A machine-learned model estimated all of the following values to approximate the stated functional; they are not calculations or measurements. Some random noise has been added.

Entry for zirconium on the aluminum site neighboring silicon on the oxygen site (Zr_{Al}–Si_{O}) in alpha-Al₂O₃: ML-estimated HSE binding energy (neutral pair from neutral constituents, isolated defects minus complex) = 3.9 eV.
The ML-estimated HSE number for the pair binding strength (energy by which the neutral pair lies below its separate neutral constituents) of substitutional Au on the W site in the first coordination shell of Sn substituting for W in ML WSe2 is 1.08 eV.
For substitutional Si on the Ga site adjacent to a missing Ga atom in IGZO (P2/m, monoclinic, compositionally ordered alloy), the E_bind (positive if bound) for neutral defects at the ML-estimated HSE level of theory is 3.1 eV.
Modelling a defect pair of interstitial Ti and a Cl-for-N substitution in AlN with ML-estimated HSE, one finds that the binding energy (isolated defects minus complex) for neutral defects is -0.68 eV.
The predicted binding energy (positive means attraction) for neutral pair from neutral constituents for a B_i-C_O pair in cuprite cuprous oxide, using ML-estimated HSE, is 1.99 eV.
With the ML-estimated HSE functional, the binding energy (positive if they attract) (between neutral defects) for a defect pair of interstitial carbon and bromine replacing oxygen in alpha-quartz SiO2 works out to about 1.75 eV.
The predicted association energy for neutral pair from neutral constituents (positive = bound) for N on O's site next to interstitial S in ZrSiO4 (I41/amd), using ML-estimated HSE, is 1.9 eV.
This section concerns Nb incorporated on the Hf sublattice complexed with a W interstitial in monoclinic HfO₂ (P2₁/c), whose binding energy E_b (energy released on pairing) for neutral defects in ML-estimated HSE is 1.12 eV.
